Machine-learning estimates, not calculations

## body-centered cubic Mo(110)/Cu3Au-type HfIr3(110) junction
ML-estimated r2SCAN+rVV10 results
separation work: 5.69 J/m²

## Bi(0001) deposited on PtCoO2(01−12) (delafossite type)
ML-estimated r2SCAN+rVV10 results
remark: this method has passed no lab check, and failed one on pairs that react
ideal work of separation (W_sep): 0.88 J/m²

## Fm-3m Al(100) on I4/mmm In(101)
ML-estimated r2SCAN+rVV10 results
separation work: 1.3 J/m²

## orthorhombic Cu2GeTe3(101)/orthorhombic IrSi(010) junction
ML-estimated r2SCAN+rVV10 results
separation work: 1.82 J/m²